At the ML-r2SCAN+rVV10 with HSE06 band edges level, single-layer BiOCl supported on Pb (110) (remark: this method failed a lab check) shows a Schottky barrier to the conduction band of -0.3 eV.

At the ML-r2SCAN+rVV10 with HSE06 band edges level, single-layer GeSe supported on Ni (111) (remark: this method failed a lab check) shows a Schottky barrier to the conduction band of 0.9 eV.

According to ML-r2SCAN+rVV10 with HSE06 band edges, single-layer BiOI supported on ZrSiTe (remark: this method failed a lab check) has a Schottky barrier to the conduction band of 0.1 eV.

According to ML-r2SCAN+rVV10 with HSE06 band edges, single-layer Bi2Te3 supported on TiC (100) (remark: this method failed a lab check) has a Schottky barrier to the conduction band of -0.5 eV.

At the ML-r2SCAN+rVV10 with HSE06 band edges level, monolayer PdSe2 on Ru(0001) (remark: this method failed a lab check) shows a Schottky barrier to the conduction band of 1.1 eV.

At the ML-r2SCAN+rVV10 with HSE06 band edges level, single-layer arsenene supported on Au (110) (remark: this method failed a lab check) shows a Schottky barrier to the conduction band of 0.6 eV.

According to ML-r2SCAN+rVV10 with HSE06 band edges, monolayer SnO on VSe2 (remark: this method failed a lab check) has a Schottky barrier to the conduction band of 2.8 eV.

At the ML-r2SCAN+rVV10 with HSE06 band edges level, single-layer α-In2Se3 (tetrahedral In down) supported on NiAl (110) (remark: this method failed a lab check) shows a Schottky barrier to the conduction band of 0.6 eV.

At the ML-r2SCAN+rVV10 with HSE06 band edges level, single-layer α-In2Se3 (tetrahedral In down) supported on Al (111) (remark: this method failed a lab check) shows a Schottky barrier to the conduction band of 0.2 eV.

According to ML-r2SCAN+rVV10 with HSE06 band edges, monolayer GeSe on Ru(10-11) (remark: this method failed a lab check) has a Schottky barrier to the conduction band of 0.8 eV.

According to ML-r2SCAN+rVV10 with HSE06 band edges, single-layer ZrNCl supported on TiN (110) (remark: this method failed a lab check) has a Schottky barrier to the conduction band of -0.2 eV.

At the ML-r2SCAN+rVV10 with HSE06 band edges level, single-layer PtSe2 supported on VSe2 (remark: this method failed a lab check) shows a Schottky barrier to the conduction band of 1.0 eV.

According to ML-r2SCAN+rVV10 with HSE06 band edges, single-layer SnSe2 supported on PtTe (remark: this method failed a lab check) has a Schottky barrier to the conduction band of 0.2 eV.

At the ML-r2SCAN+rVV10 with HSE06 band edges level, single-layer PdSe2 supported on Pd (111) (remark: this method failed a lab check) shows a Schottky barrier to the conduction band of 1.0 eV.

At the ML-r2SCAN+rVV10 with HSE06 band edges level, single-layer HfSe2 supported on Cd (0001) (remark: this method failed a lab check) shows a Schottky barrier to the conduction band of 0.2 eV.

At the ML-r2SCAN+rVV10 with HSE06 band edges level, single-layer MoSe2 supported on Ni (111) (remark: this method failed a lab check) shows a Schottky barrier to the conduction band of 0.8 eV.